La2PdZn5 [Cmcm]; ML-r2SCAN meta-GGA; bulk modulus K: 72 GPa
Al0.3125Ga0.6875As0.0625P0.9375/In0.125Al0.875P on ZnS0.9375Se0.0625(001); ML-HSE06 + SOC (remark: this method failed a lab check); conduction-band offset (second layer minus the first layer): -0.4 eV